Learned estimates of DFT results for real and hypothetical materials (not calculations)

According to ML-DFT-r2SCAN, LiAlWSiN$_4$ (R3m) has an effective hole mass of 0.8 m₀.

At the ML-r2SCAN+rVV10 level, C$_{24}$F$_{30}$Cl$_2$N$_6$Hf (P$\bar{1}$) shows an effective hole mass of 14 m₀.

At the ML-r2SCAN+rVV10 level, ThCuPSe (P3m1) shows an effective hole mass of 0.9 m₀.

According to ML-r2SCAN+rVV10, MgPtCl6 (P-1) has an effective hole mass of 2.9 m₀.

At the ML-DFT-r2SCAN level, Cs2Zn3Te2S2 (Ima2) shows an effective hole mass of 0.9 m₀.

At the ML-DFT-r2SCAN level, NaLiSrMgF$_6$ (P2$_1$) shows an effective hole mass of 12 m₀.

According to ML-r2SCAN+U, K$_2$Np$_3$CoSe$_2$O$_{16}$ (Cccm) has an effective hole mass of 8 m₀.

At the ML-DFT-r2SCAN level, K$_2$Hg(SeO$_4$)$_2$ (R$\bar{3}$m) shows an effective hole mass of 4 m₀.